Bi₂CaNa₄ in R-3m by ML-r2SCAN meta-GGA → electron band mass 0.087 m₀
V₂CaRaO₇ in C2 by ML-r2SCAN meta-GGA → electron band mass 4.9 m₀
TaAgO₃ in Pnma by ML-r2SCAN meta-GGA → electron band mass 0.51 m₀
CoBe₄CuO₆ in R-3m by ML-r2SCAN+U → electron band mass 1.64 m₀
AmNa₆O₆ in R-3 by ML-r2SCAN meta-GGA → electron band mass 16.7 m₀
CrAgP₂Se₃S₄ in P-1 by ML-r2SCAN+rVV10 → electron band mass 3.4 m₀
PbS2 in I4/m by ML-r2SCAN meta-GGA → electron band mass 0.40 m₀
H₆C₂N₂ClO₂F in P2₁ by ML-r2SCAN+rVV10 → electron band mass 4.9 m₀
Ag₃PS₃ in C2/c by ML-HSE06 with spin-orbit coupling where it matters, over all directions → electron band mass 0.62 m₀
MgMnV4O12 in C2 by ML-r2SCAN+U → electron band mass 6.5 m₀
PbTi₃O₈ in Pmmm by ML-r2SCAN meta-GGA → electron band mass 0.74 m₀
CaAgNaAt₄ in Imma by ML-r2SCAN+rVV10 → electron band mass 0.251 m₀
AgH₃S in Pmc2₁ by ML-r2SCAN+rVV10 → electron band mass 0.51 m₀
K12Mg4Ge8Br27Cl9 in P-1 by ML-r2SCAN+U+rVV10 → electron band mass 0.85 m₀
LiYP4O12 in C2/c by ML-r2SCAN meta-GGA → electron band mass 0.56 m₀
SrCaTi2Ge2O10 in P-1 by ML-r2SCAN meta-GGA → electron band mass 1.94 m₀